Task: estimate the ML-r²SCAN+rVV10 result for melt-quenched amorphous In–P–S (11 at.% In, 6 at.% P and 83 at.% S) (remark: a learned potential made the glass).
Answer: elastic modulus 15.4 GPa

Q: What does ML-r2SCAN give for a-Fe–W–B–C (57 at.% Fe, 14 at.% W, 13 at.% B and 16 at.% C) (remark: a learned potential made the glass; the modulus is about 15% above a fully relaxed glass's)?
A: The elastic modulus is 189 GPa.

Task: estimate the ML-r²SCAN+rVV10 result for melt-quenched amorphous silicon phosphorus boron oxide (P/(Si+P+B) = 0.15, B/(Si+P+B) = 0.07) (remark: a learned potential made the glass).
Answer: elastic modulus 59 GPa

Task: estimate the ML-r2SCAN result for a-Fe–Ti–Si–B (78 at.% Fe, 11 at.% Ti, 4 at.% Si and 7 at.% B) (remark: a learned potential made the glass; the modulus is about 15% above a fully relaxed glass's).
Answer: elastic modulus 143 GPa

Q: What does ML-r²SCAN+rVV10 give for amorphous C49H42Fe9 at 1.927 g/cm³ (remark: a learned potential made the glass)?
A: The elastic modulus is 128 GPa.

Task: estimate the ML-r²SCAN+rVV10 result for amorphous Ta81Lu19 oxynitride with 19% N (remark: a learned potential made the glass).
Answer: elastic modulus 114 GPa

Task: estimate the ML-r²SCAN+rVV10 result for melt-quenched amorphous SnPLaOx (Sn:P:La = 64:26:10) (remark: a learned potential made the glass).
Answer: elastic modulus 89 GPa

Task: estimate the ML-r²SCAN+rVV10 result for amorphous Fe79Hf21 oxide (remark: a learned potential made the glass).
Answer: elastic modulus 112 GPa

Q: What does ML-r2SCAN give for a-Sc–Ni–Mo–B (77 at.% Sc, 9 at.% Ni, 8 at.% Mo and 6 at.% B) (remark: a learned potential made the glass; the modulus is about 15% above a fully relaxed glass's)?
A: The elastic modulus is 56 GPa.

Q: What does ML-r²SCAN+rVV10 give for amorphous Zn50In26Ga24 oxide (remark: a learned potential made the glass)?
A: The elastic modulus is 99 GPa.

Task: estimate the ML-r²SCAN+rVV10 result for melt-quenched amorphous Zn-O-N (N/(N+O) = 0.6) (remark: a learned potential made the glass).
Answer: elastic modulus 88 GPa

Task: estimate the ML-r²SCAN+rVV10 result for amorphous In93Zn4Se3 oxide (remark: a learned potential made the glass).
Answer: elastic modulus 108 GPa

Q: What does ML-r2SCAN give for melt-quenched amorphous Fe–Co–B–P (36 at.% Fe, 23 at.% Co, 22 at.% B and 19 at.% P) (remark: a learned potential made the glass; the modulus is about 15% above a fully relaxed glass's)?
A: The elastic modulus is 181 GPa.

Q: What does ML-r²SCAN+rVV10 give for amorphous Zn67Te21Sn12 oxide (remark: a learned potential made the glass)?
A: The elastic modulus is 82 GPa.

Task: estimate the ML-r²SCAN+rVV10 result for melt-quenched amorphous Ge–As–Te (50 at.% Ge, 33 at.% As and 17 at.% Te) (remark: a learned potential made the glass).
Answer: elastic modulus 43.8 GPa

Task: estimate the ML-r²SCAN+rVV10 result for melt-quenched amorphous tantalum indium oxide (In/(Ta+In) = 0.2) (remark: a learned potential made the glass).
Answer: elastic modulus 94 GPa

Q: What does ML-r²SCAN+rVV10 give for amorphous Ge30As14Te56 (remark: a learned potential made the glass)?
A: The elastic modulus is 22.7 GPa.

Q: What does ML-r2SCAN give for a-Cu–Na–W (62 at.% Cu, 20 at.% Na and 18 at.% W) (remark: a learned potential made the glass; the modulus is about 15% above a fully relaxed glass's)?
A: The elastic modulus is 58 GPa.

Task: estimate the ML-r²SCAN+rVV10 result for melt-quenched amorphous NbWAlOx (Nb:W:Al = 73:14:13) (remark: a learned potential made the glass).
Answer: elastic modulus 55 GPa

Q: What does ML-r²SCAN+rVV10 give for melt-quenched amorphous SiAlCaOx (Si:Al:Ca = 37:34:29) (remark: a learned potential made the glass)?
A: The elastic modulus is 82 GPa.

Task: estimate the ML-r²SCAN+rVV10 result for melt-quenched amorphous Si-B-O-N (cation ratio Si:B = 74:26, N/(N+O) = 0.32) (remark: a learned potential made the glass).
Answer: elastic modulus 97 GPa

Q: What does ML-r²SCAN+rVV10 give for melt-quenched amorphous TaAlOx (Ta:Al = 54:46) (remark: a learned potential made the glass)?
A: The elastic modulus is 107 GPa.

Q: What does ML-r²SCAN+rVV10 give for melt-quenched amorphous silicon phosphorus aluminum oxide (P/(Si+P+Al) = 0.2, Al/(Si+P+Al) = 0.04) (remark: a learned potential made the glass)?
A: The elastic modulus is 63 GPa.

Q: What does ML-r2SCAN give for a-W–La–Ni (74 at.% W, 16 at.% La and 10 at.% Ni) (remark: a learned potential made the glass; the modulus is about 15% above a fully relaxed glass's)?
A: The elastic modulus is 110 GPa.

Task: estimate the ML-r²SCAN+rVV10 result for amorphous Sb11Te48Se41 (remark: a learned potential made the glass).
Answer: elastic modulus 18.0 GPa

Q: What does ML-r²SCAN+rVV10 give for amorphous Al52Si42Te6 oxide (remark: a learned potential made the glass)?
A: The elastic modulus is 91 GPa.

Q: What does ML-r²SCAN+rVV10 give for melt-quenched amorphous TaLaBiHfOx (Ta:La:Bi:Hf = 69:14:9:8) (remark: a learned potential made the glass)?
A: The elastic modulus is 88 GPa.

Task: estimate the ML-r²SCAN+rVV10 result for melt-quenched amorphous La-Al-O-N (cation ratio La:Al = 55:45, N/(N+O) = 0.5) (remark: a learned potential made the glass).
Answer: elastic modulus 96 GPa

Q: What does ML-r²SCAN+rVV10 give for melt-quenched amorphous Ga–In–Se (26 at.% Ga, 21 at.% In and 53 at.% Se) (remark: a learned potential made the glass)?
A: The elastic modulus is 41.2 GPa.

Task: estimate the ML-r²SCAN+rVV10 result for amorphous Si43Sb36W21 oxide (remark: a learned potential made the glass).
Answer: elastic modulus 54 GPa

Q: What does ML-r²SCAN+rVV10 give for melt-quenched amorphous silicon hafnium oxide (Hf/(Si+Hf) = 0.3) (remark: a learned potential made the glass)?
A: The elastic modulus is 73 GPa.

Task: estimate the ML-r²SCAN+rVV10 result for melt-quenched amorphous Bi–Se–S (23 at.% Bi, 23 at.% Se and 54 at.% S) (remark: a learned potential made the glass).
Answer: elastic modulus 17.5 GPa